Surrogate-model predictions

| Formula | Symmetry | Case | Functional | Remark | Result |
|---|---|---|---|---|---|
| HfO2 (hafnium oxide) | Pca21, #29 | Be_Hf–La_Hf pair | ML-predicted HSE06 | shallow levels aren't counted | transition level ε(+/0) measured down from the CBM 5.33 eV |
| 3C-SiC | - | vanadium at the carbon position paired with a chlorine interstitial defect | surrogate HSE06 | shallow levels aren't counted | transition level ε(2+/+) measured from the VBM 1.26 eV |
| C | Fd-3m, #227 | C_i–Cu_i pair | ML-predicted HSE06 | shallow levels aren't counted | transition level ε(0/-) measured from the VBM 3.49 eV |
| wurtzite GaN | P63mc | Te on N's site next to interstitial N | ML-estimated HSE06 | - | binding energy (positive = bound) for E_F at the CBM 0.55 eV |
| monoclinic ZrO2 | P21/c, #14 | V_Zr–V_Zr pair | ML-predicted HSE06 | shallow levels aren't counted | transition level ε(2-/3-) measured down from the CBM 3.06 eV |
| beta-Si3N4 | P63/m | Ca on Si's site next to S on N's site | ML-predicted HSE06 | shallow levels aren't counted | transition level ε(-/3-) measured from the VBM 5.55 eV |
| 2H-WS2 | P63/mmc | Ge on W's site next to Mg on W's site | ML-estimated HSE06 | shallow levels aren't counted | transition level ε(0/-) measured from the VBM 0.28 eV |
| alpha-Al2O3 | R-3c | Sr on Al's site next to Zr on Al's site | ML-estimated HSE06 | - | binding energy (positive = bound) for E_F at the CBM -0.02 eV |
| diamond cubic Si | - | Zn_Si–Cl_i pair | ML-HSE06 | shallow levels aren't counted | transition level ε(+/0) measured from the VBM 0.2 eV |
| zinc blende ZnSe | - | C_Se–In_Zn pair | estimated HSE06 | - | binding energy (positive = bound) for C_Se[2-] + In_Zn[+] ⇌ (C_Se–In_Zn)[-] 1.22 eV |
| bixbyite In2O3 | Ia-3 | C on O's site next to a vacancy of In | surrogate HSE06 | shallow levels aren't counted | transition level ε(5+/3+) measured down from the CBM 1.28 eV |
| CuAu-I ordered InGaAs2 | P-4m2, #115 | O_As–Se_As pair, chemically ordered alloy | estimated HSE06 | - | binding energy (positive = bound) for O_As[+] + Se_As[+] + 2 e⁻ ⇌ (O_As–Se_As)[0] 0.03 eV |
| GaAs | F-43m | C migration by the vacancy mechanism, zinc-blende, on Ga's site, paired with a vacancy of Ga, charge -2 | ML-estimated r2SCAN | - | migration barrier 2.89 eV |
| α-quartz SiO2 | P3221, #154 | Zn_Si–V_Si pair | ML-estimated HSE06 | shallow levels aren't counted | transition level ε(2-/4-) measured from the VBM 5.7 eV |
| 2H-AlN | - | Te_N–V_Al pair | ML-estimated HSE06 | - | binding energy (positive = bound) for E_F at midgap 4.44 eV |
| zinc-blende SiGe | F-43m | vacancy of Ge next to interstitial Cu, an ordered alloy | surrogate HSE06 | shallow levels aren't counted | transition level ε(+/0) measured from the VBM 0.07 eV |
| HfZrO4 (hafnium zirconium oxide) | Pc, #7 | Ca_Hf–Sr_Zr pair, chemically ordered alloy | ML-estimated HSE06 | shallow levels aren't counted | transition level ε(0/2-) measured from the VBM 1.29 eV |
| β-Ga2O3 | C2/m, #12 | V_O–Ga_i pair | ML-HSE06 | shallow levels aren't counted | transition level ε(3+/+) measured from the VBM 3.56 eV |